Properties predicted by machine learning for known or invented materials

formula, symmetry, system, theory, remark, result
mercuric iodate, Pca2₁, -, ML-r²SCAN+rVV10, -, average electron effective mass 1.04 m₀
Be1 O6 Pt2 Sr1, R3̄, -, ML-HSE06, -, clamped-ion dielectric permittivity ε(∞) 4.59
DyFe6Mn6, P6/mmm, -, ML-PBEsol, -, electron-phonon resistivity at 300 K 99 μΩ·cm
Co7Zr, Fm-3m, -, ML-r2SCAN, -, estimated band-gap energy 0.00 eV
La2O2Te, I4/mmm, Sb on Te's site, ML-HSE06, further charges may be stable, (0/+) donor level above the valence band 0.50 eV
a-Ti₀.₆Be₀.₄O₁.₃₇N₀.₁₅ gate dielectric on Si, -, -, ML-r²SCAN with hybrid band edges, a learned potential made the glass; this method failed a lab check, electron injection barrier 0.19 eV
In1 S5 Sr4, I4, "(S_Sr + Sr_S) defect complex, charge: 0", ML-r²SCAN+rVV10, -, formation energy of a close antisite pair 5.11 eV
Ti (101̄1) (P6₃/mmc)/PtS (112) (P4₂/mmc) junction, -, -, ML-r²SCAN+rVV10, this method failed a lab check, separation work 4.49 J/m²
Ba1 C4 Ga3 Mn3 Mo4, Amm2, -, ML-PBEsol, -, electron-phonon resistivity at 300 K 102 μΩ·cm
Fr2 Ge4 O7, P3̄m1, -, ML-r2SCAN, -, effective mass (holes) 3.9 m₀
Na2 Ti7 (0001) surface, R3̄m, -, ML-r2SCAN, -, surface energy per unit area 0.25 J/m²
"β-Al₀.₅In₀.₂₅Ga₁.₂₅O₃/β-Ga₀.₅Al₁.₅O₃ heterostructure, strained to β-In₀.₂₅Ga₁.₇₅O₃ (2̄01)", -, -, an ML model of a dielectric-dependent hybrid + spin-orbit coupling, this method failed a lab check, VBO (first layer relative to the second layer) 0.45 eV
W (110) on top of scheelite-structured CaMoO₄ (001), -, -, ML-r²SCAN+rVV10, this method failed a lab check, ideal work of separation (W_sep) 1.71 J/m²
amorphous Sb₃₆Hf₃₄Ge₃₀, -, -, ML-r²SCAN with HSE06's shift, a learned potential made the glass; this method failed a lab check, estimated band gap energy by the Tauc method 1.54 eV
amorphous Mg2Nb2O7 on Ge7Sn, -, -, ML-r²SCAN with hybrid band edges, a learned potential made the glass; this method failed a lab check, electron injection barrier 2.14 eV
Ce2 Hf1 O18 Pb3 Ra6, P1̄, -, ML-r2SCAN, without LO-TO splitting, highest optical phonon frequency at Γ 700 cm-1
Li(110) on CaWO4(112) (scheelite structure), -, -, ML-r²SCAN+rVV10, this method failed a lab check, ideal work of separation (W_sep) 1.04 J/m²
Bi1 O6 Ra2 Y1, Fm3̄m, -, ML-r2SCAN, -, bulk modulus 127 GPa
Sb3Zr on amorphous Al2O3, -, -, ML-r2SCAN, a learned potential made the glass, unrelaxed work of separation 0.49 J/m²
barium nickel tungstate, Fm3̄m, -, ML-r²SCAN+U, -, average linear thermal expansivity at T = 300 K 10.1 ppm/K
Ge1 O6 Pt2, C2/c, -, ML-r²SCAN+U, -, elastic shear modulus 54 GPa
monolayer WSSe (Se side down) on Zn(10-10), -, -, ML-r²SCAN+rVV10, -, unrelaxed work of separation W_sep 0.40 J/m²
Ta12B7N, R3, -, ML-r2SCAN, -, estimated band-gap energy 0.00 eV
chromium trioxide (010) surface, Ama2, -, ML-r²SCAN+rVV10, -, surface energy per unit area 0.17 J/m²
amorphous SiO₂/HfO₂ stack with an oxide layer whose cations are 50% gadolinium and 50% lutetium, -, -, ML-r2SCAN, a learned potential made the glass; this method failed a lab check; the HfO2 is largely crystalline, gate threshold voltage shift -0.345 V
SrS (100) (Fm3̄m)/BaSnO₃ (110) (Pm3̄m), -, -, ML-r²SCAN+rVV10 with HSE06 band edges, -, VBO (film relative to the substrate) 2.06 eV
Rh2SeGa, Fm-3m, (211) surface, ML-r²SCAN+rVV10, -, electron work function 4.75 eV
scandium digermanide, Cmcm, -, ML-r2SCAN, -, average linear thermal expansivity at T = 300 K 13.8 ppm/K
Hg solute in Al at 450 K, -, -, ML-r2SCAN, -, free energy of solute segregation to grain boundaries -0.45 eV
N4 Sr1, I4₁/amd, "Va_N migration, path: the easiest", ML-r²SCAN on a learned potential's paths, -, migration energy 0.74 eV
As2 Ca8 N2 Sb2 Zn1 (111̄) surface, C2, -, ML-r2SCAN, -, ionisation energy 3.11 eV
InSiP3, Pnma, "Se on P's site, in the growth that favours it most", ML-r²SCAN with HSE06 band edges, further charges may be stable, formation energy (E_F = E_g/2) 0.66 eV